Surrogate-model predictions

wurtzite AlN [P63mc], Ba on Al's site next to Sn on Al's site
functional: ML-predicted HSE06
association energy for (Ba_Al–Sn_Al) (q = +2) from Ba_Al (q = +1) + Sn_Al (q = +1) (isolated defects minus complex): -0.15 eV

InGaZnO4 [No. 10], defect pair of O-site F and In-site Ge, an ordered alloy
functional: estimated HSE06
association energy for (F_O–Ge_In) (q = +2) from F_O (q = +1) + Ge_In (q = +1) (isolated defects minus complex): -0.33 eV

bixbyite In2O3 [No. 206], defect pair of O-site Ga and In-site Zn
functional: estimated HSE06
association energy for (Ga_O–Zn_In) (q = +2) from Ga_O (q = +3) + Zn_In (q = -1) (isolated defects minus complex): 2.49 eV

monoclinic ZrO2 [P21/c], As on Zr's site next to F on O's site
functional: surrogate HSE06
association energy for neutral pair from neutral constituents (isolated defects minus complex): 2.65 eV

A-type La2O3, defect pair of La-site Na and La-site Sr
functional: estimated HSE06
association energy for (Na_La–Sr_La) (q = -1) from Na_La (q = 0) + Sr_La (q = -1) (isolated defects minus complex): 0.39 eV

4H-SiC [P63mc], Ag on Si's site next to As on Si's site
functional: ML-predicted HSE06
association energy for Fermi level in the middle of the gap (isolated defects minus complex): 0.85 eV

zincblende Si0.5Ge0.5, defect pair of Ge-site In and Ge-site Mg, an ordered alloy
functional: estimated HSE06
association energy for (In_Ge–Mg_Ge) (q = -1) from In_Ge (q = -1) + Mg_Ge (q = 0) (isolated defects minus complex): 0.38 eV

MgO, defect pair of Mg-site Zn and a missing Mg atom
functional: ML-predicted HSE06
association energy for (Zn_Mg–v_Mg) (q = 0) from Zn_Mg (q = +1) + v_Mg (q = -1) (isolated defects minus complex): 1.13 eV